Output of a DFT surrogate for materials that may not exist (not first-principles results).

- ordered Mg0.5Cd0.5Te (No. 195), Mg diffusion via vacancies, ion charge: 2, path: the easiest: ML-r²SCAN+rVV10 on a learned potential's paths E_mig 0.8 eV
- PtBi2BaO5 (No. 127): ML-r²SCAN (remark: without LO-TO splitting) ω_max(Γ) 648 cm^-1
- NaFeGa4O8 (Pm): ML-r²SCAN+U bulk modulus B0 174 GPa
- Ni3Cd2Ti2Na4O11 (No. 74): ML-HSE electronic contribution to the dielectric constant 4.1
- Ti6Ra2O13 (No. 12), Ra diffusion via vacancies, ion charge: 2, path: the easiest: ML-HSE06 on a learned potential's paths E_mig 2.9 eV
- Hf2SnO2 (I4/mmm), (105) surface: ML-r²SCAN work function Φ 4.0 eV
- Ti2Nb5Rh (Pbam): ML-r²SCAN predicted Eg 0.0 eV
- ScSbO4(11-1) slab (No. 14): ML-r²SCAN valence band maximum below the vacuum level 7.8 eV
- InMgHgAgS4(103) slab (No. 82): ML-r²SCAN+rVV10 γ_surf 0.7 J/m²
- Al4GeC4 (No. 62): ML-r²SCAN κL (avg., isotopically pure, 300 K, r2SCAN-BTE) 16 W m⁻¹ K⁻¹
- NaTa0.25Nb0.75O3/LaAl0.5In0.5O3 on Ba0.5Sr0.5TiO3(001): an ML model of a dielectric-dependent hybrid with spin–orbit coupling (remark: this method failed a lab check) band offset CBM(LaAl0.5In0.5O3) − CBM(NaTa0.25Nb0.75O3) 2.9 eV
- Mo2SrRaO6 (No. 139): ML-HSE predicted Eg 0.3 eV
- AlPt2La2(10-1) slab (No. 15): ML-r²SCAN work function Φ 2.9 eV
- amorphous Y81N19 at 2.375 g/cm³: ML-r²SCAN (remark: a learned potential made the glass) static dielectric constant 16
- Ge3Te2S(10-12) slab (No. 164): ML-r²SCAN+rVV10 γ_surf 0.3 J/m²
- MnSbZr2S6 (No. 193): ML-r²SCAN+rVV10 predicted Eg 0.0 eV
- CuSc5Mn2Ta8O32 (C2): ML-HSE predicted Eg 2.1 eV
- Zn11PbTe8Se4(101) slab (No. 1), from the bulk band edges: ML-r²SCAN+rVV10 valence band maximum below the vacuum level 5.3 eV
- GaGeTe3(10-11) slab (No. 160): ML-r²SCAN work function Φ 5.0 eV
- AgGeSb2(001) slab (No. 122): ML-r²SCAN work function Φ 4.7 eV
- Ge0.21Si0.12Sb0.25Te0.42 glass: ML-r²SCAN+rVV10 (remark: a learned potential made the glass) E-modulus 27 GPa
- BaSnO3 (P21/c), (211) surface, from the bulk band edges: ML-HSE valence band maximum below the vacuum level 6.8 eV
- ordered CaTe0.5S0.5 (No. 26), point defect Cu_{Ca}: ML-r²SCAN+rVV10 with HSE06 band edges (remark: further charges may be stable) (−/0) charge transition level above the VBM 0.8 eV
- PbSnO3/BaZr0.5Ge0.5O3 heterostructure, coherently strained to (001)-oriented KTaO3: an ML model of a dielectric-dependent hybrid with spin–orbit coupling (remark: this method failed a lab check) band offset VBM(PbSnO3) − VBM(BaZr0.5Ge0.5O3) 0.7 eV